At the ML-r2SCAN with hybrid band edges level, the amorphous Y0.9Ti0.1O0.94N0.4/GaN insulator-semiconductor interface (remark: a learned potential made the glass; this method failed a lab check) shows a conduction band offset (insulator relative to the semiconductor) of 0.97 eV.
According to ML-r2SCAN with hybrid band edges, the amorphous Pr0.8Dy0.2O1.5/GaN insulator-semiconductor interface (remark: a learned potential made the glass; this method failed a lab check; 4f levels left out) has a conduction band offset (insulator relative to the semiconductor) of 1.39 eV.
At the ML-r2SCAN with hybrid band edges level, the amorphous P0.7Hf0.3O2.35/4H-SiC insulator-semiconductor interface (remark: a learned potential made the glass; this method failed a lab check) shows a conduction band offset (insulator relative to the semiconductor) of 3.55 eV.
According to ML-r2SCAN with hybrid band edges, the amorphous V2Si2O9/4H-SiC insulator-semiconductor interface (remark: a learned potential made the glass; this method failed a lab check) has a conduction band offset (insulator relative to the semiconductor) of 0.66 eV.
At the ML-r2SCAN with hybrid band edges level, the amorphous InPO4/InGaSb2 insulator-semiconductor interface (remark: a learned potential made the glass; this method failed a lab check) shows a conduction band offset (insulator relative to the semiconductor) of 1.88 eV.
According to ML-r2SCAN with hybrid band edges, the amorphous Ti0.6Sc0.4O1.1N0.47/GaN insulator-semiconductor interface (remark: a learned potential made the glass; this method failed a lab check) has a conduction band offset (insulator relative to the semiconductor) of 0.35 eV.
According to ML-r2SCAN with hybrid band edges, the amorphous Ga0.7Ti0.3O1.65/single-layer WS2 insulator-semiconductor interface (remark: a learned potential made the glass; this method failed a lab check) has a conduction band offset (insulator relative to the semiconductor) of 0.56 eV.
According to ML-r2SCAN with hybrid band edges, amorphous Hf0.8Ta0.2O2.1 on GaN (remark: a learned potential made the glass; this method failed a lab check) has a conduction band offset (insulator relative to the semiconductor) of 1.71 eV.
According to ML-r2SCAN with hybrid band edges, the amorphous Ti0.6Y0.4O1.8/Si3Ge insulator-semiconductor interface (remark: a learned potential made the glass; this method failed a lab check) has a conduction band offset (insulator relative to the semiconductor) of 0.84 eV.
At the ML-r2SCAN with hybrid band edges level, the amorphous Y0.9Sc0.1O1.5/GaN insulator-semiconductor interface (remark: a learned potential made the glass; this method failed a lab check) shows a conduction band offset (insulator relative to the semiconductor) of 1.38 eV.
At the ML-r2SCAN with hybrid band edges level, amorphous Si2Ho2O7 on SiGe3 (remark: a learned potential made the glass; this method failed a lab check; 4f levels left out) shows a conduction band offset (insulator relative to the semiconductor) of 3.04 eV.
At the ML-r2SCAN with hybrid band edges level, amorphous Ga0.7Hf0.3O1.41N0.16 on GaN (remark: a learned potential made the glass; this method failed a lab check) shows a conduction band offset (insulator relative to the semiconductor) of 0.86 eV.
According to ML-r2SCAN with hybrid band edges, amorphous Sc0.6Ga0.4O1.5 on monolayer MoS2 (remark: a learned potential made the glass; this method failed a lab check) has a conduction band offset (insulator relative to the semiconductor) of 2.00 eV.
According to ML-r2SCAN with hybrid band edges, the amorphous Si0.9B0.1O1.95/Si insulator-semiconductor interface (remark: a learned potential made the glass; this method failed a lab check) has a conduction band offset (insulator relative to the semiconductor) of 3.24 eV.
According to ML-r2SCAN with hybrid band edges, the amorphous Tb2Mg2O5/Si insulator-semiconductor interface (remark: a learned potential made the glass; this method failed a lab check; 4f levels left out) has a conduction band offset (insulator relative to the semiconductor) of 1.55 eV.
According to ML-r2SCAN with hybrid band edges, the amorphous P0.5Sc0.5O1.22N0.52/InGaP2 insulator-semiconductor interface (remark: a learned potential made the glass; this method failed a lab check) has a conduction band offset (insulator relative to the semiconductor) of 2.61 eV.